Within ML-DFT-r2SCAN, a-Si13.9Al13.9Y11.9O48.3N12.1 (remark: a learned potential made the glass) is found to have an estimated E_g (with band tails) of 3.61 eV.

Within ML-DFT-r2SCAN, a hexagonal V4Pt23(10-10) slab in P63/mmc is found to have an electron work function of 5.35 eV.

trigonal CaSb2O6 in P-31m was studied in ML-r²SCAN+U and HSE06, where its static dielectric constant equals 8.8.

monoclinic LiCa24Sb6Br29 in Cm was studied in ML-HSEsol, where its E_form equals -1.93 eV per atom.

P6/mmm TiB2(10-11) on C2/c CaGa4O7(110) was studied in ML-r²SCAN+rVV10 with HSE06 band edges (remark: this method failed a lab check), where its electron barrier height equals 0.57 eV.

trigonal Sr2La2ScAl in P-3m1 was studied in ML-DFT-r2SCAN, where its electron-phonon resistivity at 300 K equals 145 micro-ohm cm.

Within ML-r²SCAN with HSE06 band edges, the V3Sn/ZnO(000-1) interface (remark: this method failed a lab check) is found to have an electron barrier height of 0.14 eV.

a-B36.1Sr9.6O35.3N19 was studied in ML-r²SCAN+rVV10 (remark: a learned potential made the glass), where its Young modulus equals 61 GPa.